Estimated by a model fitted to DFT

compound & symmetry & case & theory & remark & result \\
\hline
zinc-blende ZnTe & - & complex of boron at a zinc site and magnesium substituting for zinc & ML-estimated HSE06 & shallow levels aren't counted & +1/-1 charge-state transition energy above the VBM 2.06 eV \\
sphalerite ZnSe & - & vacancy of Zn next to interstitial Fe & estimated HSE06 & shallow levels aren't counted & ε(+1/0) above the valence band maximum 0.14 eV \\
β-Si3N4 & - & interstitial Na beside a Li interstitial & ML-predicted HSE06 & shallow levels aren't counted & position of the 0/-2 level above the VBM 5.53 eV \\
wurtzite ZnO & - & single Fe atom replacing Zn paired with F substituting for O at nearest-neighbour distance & ML-predicted HSE06 & shallow levels aren't counted & +2/+1 ionization level above the VBM 1.02 eV \\
alpha-quartz SiO2 & - & Al on the Si sublattice next to interstitial N & ML-HSE06 & shallow levels aren't counted & transition level above valence band (+2/+1) 0.38 eV \\
diamond (C) & - & C interstitial paired with a single O atom replacing C at nearest-neighbour distance & surrogate HSE06 & shallow levels aren't counted & transition level above valence band (+1/0) 1.33 eV \\
rutile SnO2 & P42/mnm & nearest-neighbor pair of substitutional N on the O sublattice and a N_O substitution & ML-HSE06 & shallow levels aren't counted & +3/+2 charge-state transition energy above the VBM 1.4 eV \\
zinc-blende GaP & - & Na on Ga's site next to Se on P's site & ML-HSE06 & shallow levels aren't counted & ε(0/-1) above the valence band maximum 0.25 eV \\
rutile TiO2 & P42/mnm & Ba_Ti-Ni_Ti complex & ML-estimated HSE06 & shallow levels aren't counted & location of ε(+1/0) above the valence band edge 0.41 eV \\
monoclinic HfO2 & - & O in place of one Hf atom paired with Si substituting for Hf & estimated HSE06 & shallow levels aren't counted & transition level above valence band (+1/0) 1.5 eV \\
sapphire (Al2O3) & - & arsenic replacing an aluminum atom paired with zirconium in place of one aluminum atom & ML-predicted HSE06 & shallow levels aren't counted & ε(+3/+1) referenced to the valence band edge 3.18 eV \\
4H-SiC & P63mc & nearest-neighbour pair of the Mn-on-Si substitution and the Ni interstitial & ML-predicted HSE06 & shallow levels aren't counted & transition level above valence band (0/-1) 1.71 eV \\